Fe3(AlO3)F3 in P1
functional: ML-r2SCAN+U
estimated band gap: 2.27 eV

HgBe4S5 in I-4
functional: ML-r2SCAN+rVV10
estimated band gap: 3.01 eV

Y7Zn2Te2 in Imm2
functional: ML-r²SCAN
estimated band gap: 0.00 eV

Y(NH3)Br3 in P2
functional: ML-r2SCAN+rVV10
estimated band gap: 4.38 eV

Sr2TaMoO6 in P21/c
functional: ML-r2SCAN+U
estimated band gap: 2.20 eV

Sr4NiTc2O12 in R-3m
functional: ML-r²SCAN
estimated band gap: 0.89 eV

AgIn2AsS2 in I-4m2
functional: ML-r2SCAN+rVV10
estimated band gap: 0.26 eV

Mg6Zr9Sc5In2Ag2 in Pnma
functional: ML-r²SCAN
estimated band gap: 0.00 eV